Predictions of a model fitted to DFT for possibly hypothetical materials (not calculations):

formula & space group & case & method & remark & result \\
\hline
Y2MnTe7 & Pmn21 & - & ML-r2SCAN+rVV10 & - & bulk modulus K 44.5 GPa \\
K2CdBr2Cl2 & I4/mmm & - & ML-r2SCAN+rVV10 & - & hole effective mass m$_h$* 2.22 m0 \\
NH₄LuP₂O₇ & P2₁/c, No. 14 & - & ML-r²SCAN & without LO-TO splitting & highest Γ-point phonon frequency 3602 cm^-1 \\
NpNbO$_5$ & C2/c & - & ML-r²SCAN & - & hole effective mass m$_h$* 7.8 m0 \\
cobalt tantalate & C2 & - & ML-r2SCAN+U+rVV10 & - & predicted energy band gap 2.99 eV \\
PdSn contact on AlGaN$_2$ (10$\bar{1}$0) & - & - & ML-r²SCAN & - & interfacial energy γ 2.00 J m⁻² \\
Y$_2$O$_3$-Sc$_2$O$_3$-Al$_2$O$_3$ glass (molar ratio 72:14:14) & - & - & ML-r2SCAN with HSE06's shift & a learned potential made the glass; this method failed a lab check & predicted Tauc gap 5.42 eV \\
BeCrO4 & C2/m & - & ML-r²SCAN & - & high-frequency dielectric constant ε$_∞$ (r2SCAN) 3.60 \\
Y$_5$Co$_4$ & Pnma & (10$\bar{1}$) slab & ML-r²SCAN & - & work function φ 2.92 eV \\
RbZnAuS$_2$ & Cccm & (131) slab, from the bulk band edges & ML-r2SCAN+rVV10 & - & E$_{vac}$ − E$_{VBM}$ 4.93 eV \\
Ag$_2$SnTe$_3$ & Cmc2$_1$ & (100) slab, from the bulk band edges & ML-r2SCAN+rVV10 & - & E$_{vac}$ − E$_{VBM}$ 4.96 eV \\
Rb$_3$PuTlAg$_2$IF$_9$ & C2/m & - & ML-HSE & - & predicted energy band gap 1.94 eV \\
K$_2$LiGaF$_6$ & Fm$\bar{3}$m & - & ML-r²SCAN & - & static dielectric constant κ 7.4 \\
Sc$_6$Mn$_3$Al$_3$Cu$_4$Ir$_2$ & P$\bar{4}$2m & (112) slab & ML-GGA-PBEsol & - & work function φ 3.78 eV \\
Sm3Er3Ga2O12 & C2/c & - & ML-r²SCAN & - & formation energy from the elements -3.45 eV per atom \\
Ti$_3$CrN$_4$ & P6$_3$/mmc & (10$\bar{1}$0) slab & ML-r²SCAN & - & work function φ 3.46 eV \\